Machine-learning estimates for real and hypothetical materials:

ML-HSE06 run on La3AlVS7 (P63) finished: electronic permittivity = 6.11
ML-r2SCAN+rVV10 with HSE06 band edges run on KO(010) [Cmce]/CuInS2(101) [I-42d] heterojunction finished: valence offset (film less substrate) = 0.13 eV
ML-r2SCAN+rVV10 run on BaHg2CdTe4 (I-42m), (102) facet, from the bulk band edges finished: ionization potential = 5.01 eV
ML-r2SCAN run on BeF2 (I-42d), (100) facet finished: surface energy = 0.69 J/m2
ML-r2SCAN run on Ca6TiO8 (Fm-3m), evaluated at temperature T = 300 K finished: isotopically pure lattice thermal conductivity = 8.1 W/(m K)
ML-r2SCAN+rVV10 with HSE06 band edges run on single-layer PtS2 contacted by AuIn2(111) (remark: this method failed a lab check) finished: electron barrier = 0.81 eV
ML-r2SCAN+rVV10 run on amorphous Ge34Te39S27 (remark: a learned potential made the glass) finished: formation energy = -0.08 eV/atom
ML-r2SCAN run on Zr6Sc3Ti2FeSb4 (P21/m) finished: predicted band gap = 0.00 eV
ML-r2SCAN+rVV10 run on tetragonal DyOCl, evaluated at temperature T = 300 K finished: isotopically pure lattice thermal conductivity = 5.9 W/(m K)
ML-r2SCAN run on RbCaHgPoAsF10 (I212121) finished: hole mass = 4.9 m_e
ML-r2SCAN run on Cs9Ta9Sb2O32 (P21/m), Cs–Ta antisite pair, charge: 0 finished: energy to exchange two nearby atoms = 4.93 eV
ML-HSE06 run on Cs2O2 (C2/m), Cs vacancy (remark: further charges may be stable) finished: transition level above valence band (0/-1) = 0.74 eV